amorphous Ge94P6 oxide; ML-r2SCAN+rVV10 (remark: a learned potential made the glass); formation energy -1.76 eV per atom
Mo in Im-3m, No. 229, dilute Ru impurity; ML-r2SCAN; impurity solution energy relative to its pure element 0.60 eV